Predictions of a model fitted to DFT for possibly hypothetical materials (not first-principles results):

formula	space group	case	functional	result
ZnP2	#14	-	ML-r2SCAN meta-GGA	Poisson's ratio 0.240
La3Mg2In6Ga4	#194	-	ML-r2SCAN meta-GGA	longitudinal wave velocity 3.83 km/s
Fe3AsO6	Cm	(20-1) surface	ML-r²SCAN+U	predicted surface bandgap Eg 1.47 eV
Ba3In3YSe8	#166	-	ML-r²SCAN+rVV10	interband ε2 at 2 eV 1.29
Ca3HfBiRhO8	#139	for T = 300 K	ML-r2SCAN meta-GGA	median phonon scattering time for heat-carrying modes 3.65 ps
La2PtMn3Si4	#115	-	ML-r2SCAN meta-GGA	reflectivity at 650 nm 49.9 %
Ca2Cu5Al12	#166	-	ML-r2SCAN meta-GGA	bare conduction-electron plasma energy Ep 4.16 eV
MgSi2P2Cl2	#166	-	ML-r²SCAN+rVV10 shifted to the HSE06 gap	ideal PCE at 0.5 μm absorber thickness (direct transitions only) 3.3 %